These calculated values have been blurred a little, so none is exact.

What does approximate HSE06 give for the E_bind (neutral defects, positive = bound) of Zr on Hf's site next to interstitial Li in monoclinic HfO2 (P21/c) (remark: some electrons of Zr_Hf–Li_i(0) may be the host's own)? 0.59 eV.
For reference, the approximate HSE06 E_bind (neutral defects, positive = bound) for Al on Zr's site next to Ga on Zr's site in monoclinic ZrO2 (P21/c) is about 1.49 eV.
With approximate HSE06, the E_bind (neutral defects, positive = bound) for the Mo–N complex (Mo(In)–N(O)) in bixbyite indium sesquioxide is 2.3 eV.
For reference, the approximate HSE06 E_bind (neutral defects, positive = bound) for the Mg–Sn complex (Mg(C)–Sn(C)) in diamond (carbon) is about 5.3 eV.
For Hf on Y's site next to interstitial O in cubic Y2O3 (Ia-3), we find the approximate HSE06 E_bind (neutral defects, positive = bound) to be about 3.3 eV.
What does approximate HSE06 give for the E_bind (neutral defects, positive = bound) of Ge on Al's site next to Ti on Al's site in alpha-Al2O3 (R-3c)? about -0.08 eV.
For the In–Na complex (In(Sn)–Na(Sn)) in romarchite (tin(II) oxide), approximate HSE06 gives the E_bind (neutral defects, positive = bound) as about 0.4 eV.
